Surrogate-model predictions

{"compound": "zinc-blende GaAs", "space_group": "F-43m", "system": "Al_Ga-Se_As pair", "method": "ML-estimated HSE06", "binding energy of the complex formed via Al_Ga(0) + Se_As(+1) → Al_Ga–Se_As(+1) [eV]": 0.03}
{"compound": "hexagonal La2O3", "space_group": "P-3m1", "system": "Si on the La site next to a N interstitial", "method": "ML-predicted HSE06", "complex binding energy for total charge 0 [eV]": 0.91}
{"compound": "fluorite CaF2", "system": "complex of Be replacing a Ca atom and the Ca vacancy", "method": "ML-estimated HSE06", "reaction energy gain for Be_Ca(-2) + v_Ca(-2) → Be_Ca–v_Ca(-4) [eV]": -0.98}
{"compound": "silicon", "system": "nearest-neighbour pair of an interstitial Li atom and the Te-on-Si substitution", "method": "ML-estimated HSE06", "binding energy of the neutral pair [eV]": 0.43}
{"compound": "zinc-blende InP", "system": "nearest-neighbor pair of Ti replacing an In atom and Ga replacing a P atom", "method": "estimated HSE06", "binding energy (positive if they attract) (between neutral defects) [eV]": 1.01}
{"compound": "α-Al2O3", "space_group": "R-3c", "system": "nearest-neighbor pair of interstitial Li and Ge replacing an Al atom", "method": "ML-predicted HSE06", "binding energy of the 0 complex [eV]": 0.87}
{"compound": "zinc-blende GaSb", "system": "nearest-neighbor pair of substitutional Sn on the Ga sublattice and Hf on the Ga site", "method": "ML-predicted HSE06", "binding energy (positive if they attract) (Fermi level at mid-gap) [eV]": -0.21}
{"compound": "monoclinic HfO2", "space_group": "P21/c", "system": "Ta substituting for Hf and one Si atom in place of a host O atom side by side", "method": "ML-predicted HSE06", "binding energy when E_F lies at mid-gap [eV]": 0.64}
{"compound": "4H-SiC", "system": "nearest-neighbour configuration of a single Ge atom replacing Si and Ag substituting for C", "method": "ML-HSE06", "binding energy with the Fermi level at the valence band's top [eV]": 0.13}
{"compound": "beta-Ga2O3", "space_group": "C2/m", "system": "Te-on-O substitution adjacent to Ga at an interstitial site", "method": "ML-estimated HSE06", "pair binding energy (Te_O(0) + Ga_i(+1) → Te_O–Ga_i(+1)) [eV]": 0.47}
{"compound": "hexagonal GaN", "system": "one Mo atom in place of a host Ga atom immediately neighbouring Sr substituting for Ga", "method": "ML-estimated HSE06", "binding energy (attraction positive) for Mo_Ga(0) + Sr_Ga(-1) → Mo_Ga–Sr_Ga(-1) [eV]": 0.2}
{"compound": "h-BN", "space_group": "P63/mmc", "system": "substitutional Ti on the B site with O at a site normally held by N as its nearest neighbour", "method": "ML-HSE06", "fixed-charge binding energy for O_N(0) + Ti_B(-1) → O_N–Ti_B(-1) [eV]": 2.38}
{"compound": "α-quartz SiO2", "system": "Ga on O's site next to interstitial K", "method": "ML-predicted HSE06", "Fermi-level-dependent binding energy at mid-gap [eV]": 1.35}
{"compound": "cubic In2O3", "system": "W on the In sublattice and W on the In sublattice on neighbouring sites", "method": "ML-estimated HSE06", "pair binding energy (W_In(+3) + W_In(+3) + e⁻ → W_In–W_In(+5)) [eV]": -1.73}
{"compound": "zinc-blende ZnSe", "system": "substitutional Mg on the Zn site and Hf substituting for Zn side by side", "method": "estimated HSE06", "charge-conserving binding energy for Hf_Zn(+2) + Mg_Zn(0) → Hf_Zn–Mg_Zn(+2) [eV]": 0.08}
{"compound": "HfZrO4", "space_group": "Pc", "system": "nearest-neighbor pair of Ti substituting for Hf and a B atom occupying a Hf site, an ordered alloy", "method": "ML-estimated HSE06", "binding energy of the complex formed via B_Hf(-1) + Ti_Hf(0) → B_Hf–Ti_Hf(-1) [eV]": 0.36}
{"compound": "sinoite (Si2N2O)", "system": "C_N substitution paired with Ge replacing a Si atom", "method": "estimated HSE06", "binding energy when E_F lies at the valence band's top [eV]": 0.24}
{"compound": "wurtzite AlN", "system": "substitutional As on the N site and the Hf-on-Al substitution on neighbouring sites", "method": "ML-predicted HSE06", "energy gain upon As_N(0) + Hf_Al(-1) → As_N–Hf_Al(-1) [eV]": 0.75}
{"compound": "bulk 2H-WSe2", "system": "Si at a site normally held by Se directly beside Zn substituting for W", "method": "surrogate HSE06", "binding energy (positive if they attract) (Si_Se(0) + Zn_W(0) → Si_Se–Zn_W(0)) [eV]": 1.25}
{"compound": "C", "space_group": "Fd-3m", "system": "Au on C's site next to interstitial Cu", "method": "ML-HSE06", "fixed-charge binding energy for Au_C(0) + Cu_i(+1) → Au_C–Cu_i(+1) [eV]": 1.96}
{"compound": "wurtzite ZnO", "system": "nearest-neighbour configuration of Ga at a site normally held by Zn and one F atom in an interstitial position", "method": "estimated HSE06", "binding energy when E_F lies at the valence band's top [eV]": -0.22}
{"compound": "crystalline InGaZnO4, with Ga and Zn ordered in rows", "system": "Ag-on-Ga substitution as a nearest neighbour of a single Si atom replacing In", "method": "ML-HSE06", "binding energy (Fermi level at mid-gap) [eV]": 0.92}
{"compound": "zinc-blende ZnTe", "system": "nearest-neighbor pair of a Mn interstitial and an Y_Zn substitution", "method": "estimated HSE06", "pair binding energy at total charge 0 [eV]": 0.63}
{"compound": "bulk 2H-MoS2", "system": "Nb on the Mo sublattice next to the C interstitial", "method": "estimated HSE06", "binding energy for Nb_Mo(-1) + C_i(+1) → Nb_Mo–C_i(0) [eV]": 0.75}
{"compound": "monoclinic ZrO2", "system": "one Ni atom in an interstitial position and a single Si atom replacing Zr on neighbouring sites", "method": "ML-estimated HSE06", "pair binding energy (Si_Zr(0) + Ni_i(+3) → Si_Zr–Ni_i(+3)) [eV]": 1.32}
{"compound": "β-Si3N4", "system": "Hf_Si-Sb_Si pair", "method": "surrogate HSE06", "association energy for Hf_Si(0) + Sb_Si(-1) → Hf_Si–Sb_Si(-1) [eV]": 0.43}
{"compound": "rhombohedral LaAlO3", "system": "Ba on the Al sublattice paired with a single Y atom replacing La at nearest-neighbour distance", "method": "ML-estimated HSE06", "binding energy (positive if they attract) (between neutral defects) [eV]": 0.36}
{"compound": "anatase TiO2", "system": "substitutional Mg on the Ti site immediately neighbouring the Ag_Ti substitutional defect", "method": "surrogate HSE06", "binding energy of the neutral pair [eV]": 0.75}
{"compound": "wurtzite BeO", "system": "In in place of one Be atom paired with substitutional In on the Be sublattice", "method": "ML-HSE06", "binding energy of the +2 complex [eV]": -0.89}
{"compound": "zircon (ZrSiO4)", "system": "substitutional Cl on the O sublattice next to Li on the Si site", "method": "surrogate HSE06", "binding energy (positive if they attract) (Cl_O(+1) + Li_Si(-3) → Cl_O–Li_Si(-2)) [eV]": 2.41}
{"compound": "zircon-type HfSiO4", "system": "Nb on the Si sublattice next to a single Na atom replacing Si", "method": "ML-estimated HSE06", "binding energy of the pair in charge state -2 [eV]": 1.16}